Predictions of a model fitted to DFT for real and hypothetical materials (not first-principles results):

Task: estimate the ML-HSE06 + spin-orbit coupling result for Zn0.4375Mg0.5625Se0.3125Te0.6875/InAsP (P fraction 0.875), (001) orientation, at the in-plane lattice constant of InP (remark: this method failed a lab check).
Answer: valence band step from InAs0.125P0.875 to Zn0.4375Mg0.5625Se0.3125Te0.6875 -0.03 eV

Q: What does ML-HSE06 + spin-orbit coupling give for GaSb/CdSe, (001) orientation, at the in-plane lattice constant of ZnTe (remark: this method failed a lab check)?
A: The valence band step from CdSe to GaSb is 1.43 eV.

Q: What does ML-HSE06 + spin-orbit coupling give for GaN/Mg0.25Cd0.0625Zn0.6875O, (0001) orientation, at the in-plane lattice constant of ZnO (remark: this method failed a lab check)?
A: The valence band step from Mg0.25Cd0.0625Zn0.6875O to GaN is 0.18 eV.

Q: What does ML-HSE06 + spin-orbit coupling give for AlAsSb (Sb fraction 0.8125)/AlAs0.125P0.1875Sb0.6875, (001) orientation, at the in-plane lattice constant of InAs0.625P0.375 (remark: this method failed a lab check)?
A: The valence band step from AlAs0.125P0.1875Sb0.6875 to AlAs0.1875Sb0.8125 is 0.11 eV.

Q: What does ML-HSE06 + spin-orbit coupling give for Al0.375Ga0.625As0.5625Sb0.4375/GaAs, (001) orientation, at the in-plane lattice constant of InP (remark: this method failed a lab check)?
A: The valence band step from GaAs to Al0.375Ga0.625As0.5625Sb0.4375 is 0.01 eV.

Q: What does ML-HSE06 + spin-orbit coupling give for GaAs/InAsP (P fraction 0.25), (001) orientation, at the in-plane lattice constant of InAs0.5P0.5 (remark: this method failed a lab check)?
A: The valence band step from InAs0.75P0.25 to GaAs is 0.29 eV.

Q: What does ML-HSE06 + spin-orbit coupling give for CdSe/AlAsSb (Sb fraction 0.9375), (001) orientation, at the in-plane lattice constant of GaSb (remark: this method failed a lab check)?
A: The valence band step from AlAs0.0625Sb0.9375 to CdSe is -1.13 eV.

Q: What does ML-HSE06 + spin-orbit coupling give for In0.5625Al0.1875Ga0.25As/Hg0.125Zn0.5Cd0.375Se, (001) orientation, at the in-plane lattice constant of InP (remark: this method failed a lab check)?
A: The valence band step from Hg0.125Zn0.5Cd0.375Se to In0.5625Al0.1875Ga0.25As is 0.62 eV.